# ML estimates for materials that may not exist (not first-principles results)

Calculations on ML α-In₂Se₃ (tetrahedral In down) in contact with Co(101̄0) with ML-r²SCAN+rVV10 with HSE06 band edges (remark: this method failed a lab check) yield an n-type SBH of 0.20 eV. With ML-r²SCAN+rVV10 with HSE06 band edges, we obtain for ML MoS₂ in contact with Cd(101̄0) (remark: this method failed a lab check) an n-type SBH of 0.35 eV.